Surrogate-model predictions for known or invented materials

InGaAs2–a-Zr0.6Al0.4O1.8 interface; ML-r²SCAN with hybrid band edges (remark: a learned potential made the glass; this method failed a lab check); electron barrier: 2.68 eV